Estimates for ideal, clean interfaces

formula	theory	remark	work of separation [J/m²]
I41/amd MoB(001) on Fm-3m LaMg3(110)	surrogate r2SCAN+rVV10	-	2.89
hexagonal La(0001)/Hf₂S(101̄2) interface	surrogate r2SCAN+rVV10	-	2.46
Zr₂Si(211)/Nb₄O₅(100) interface	surrogate r2SCAN+rVV10	-	3.6
Hf₂Si(101)/TaMoN(001) interface	surrogate r2SCAN+rVV10	-	2.15
Im-3m Ta(111) on P63/mmc Ti2AlC(0001)	surrogate r2SCAN+rVV10	-	4.01
Nb₃Sn(111)/TiSi(001) interface	surrogate r2SCAN+rVV10	-	3.54
Gd₂BiO₂(101)/Ti(101̄1) interface	surrogate r2SCAN+rVV10	-	2.81
TmIn₃(100)/HfN(100) interface	surrogate r2SCAN+rVV10	-	2.27
Al(001) on B-ended VB2(0001) (aluminium diboride structure)	surrogate r2SCAN+rVV10	this method has passed no lab check, and failed one on pairs that react	2.98
Ga(111)/Sn(101) interface	surrogate r2SCAN+rVV10	-	1.24
orthorhombic perovskite BaTiO₃(010)/KMgF₃(100) interface	surrogate r2SCAN+rVV10	-	0.87
Nb₄N₅(100)/Nb₂B₃(010) interface	surrogate r2SCAN+rVV10	-	3.05
CaAg(001)/BiAlO₃(112̄0) interface	surrogate r2SCAN+rVV10	this method failed a lab check: work of separation	2.54
TiW(111) [bcc (111)]/Cu₂HgSiSe₄(010) interface	surrogate r2SCAN+rVV10	this method failed a lab check: work of separation	2.84
cubic TaN(100)/LaMg₃(110) interface	surrogate r2SCAN+rVV10	-	2.08
Ag₂BaGeS₄(001)/CoF₂(100) interface	surrogate r2SCAN+rVV10	-	0.65
P4/mmm TiAl(101) on Fm-3m Ir(110)	surrogate r2SCAN+rVV10	-	5.47
LuRh₂(110)/TmMg(100) interface	surrogate r2SCAN+rVV10	-	3.9
LaSe(100)/NbRu(101) interface	surrogate r2SCAN+rVV10	-	1.97
Nb₂₁S₈(100)/PtSe₂(0001) interface	surrogate r2SCAN+rVV10	-	1.74
VB(010)/Ti₂InN(0001) interface	surrogate r2SCAN+rVV10	-	5.49
Ta(110)/Pd₂Si(0001) (Fe2P type)	surrogate r2SCAN+rVV10	this method has passed no lab check, and failed one on pairs that react	4.08
LiZnN(110)/LaInO₃(100) interface	surrogate r2SCAN+rVV10	-	1.4
Y(0001) on YVO4(110) (zircon structure)	surrogate r2SCAN+rVV10	this method failed a lab check: a work of adhesion's change between two substrates	2.17
TiIr₃(100)/ScPtSb(100) interface	surrogate r2SCAN+rVV10	this method failed a lab check: work of separation	3.3
Ru(0001)/AuSn(101̄1) interface	surrogate r2SCAN+rVV10	-	2.87
CoAl(111)/MnPS₃(001) interface	surrogate r2SCAN+rVV10	this method failed a lab check: work of separation	1.94
I4/mmm Ba2ZrS4(001) on P-3m1 Hf2N2S(01-11)	surrogate r2SCAN+rVV10	-	0.64
LiTa₃O₈(010)/YF₃(010) interface	surrogate r2SCAN+rVV10	-	0.57
hexagonal Co(101̄1)/CuAl₂(101) interface	surrogate r2SCAN+rVV10	-	3.87
Ir₃Si₄(100)/SrH₂(100) interface	surrogate r2SCAN+rVV10	this method failed a lab check: work of separation	1.76
YIr₂(100)/Rb₂S₃(100) interface	surrogate r2SCAN+rVV10	this method failed a lab check: work of separation	2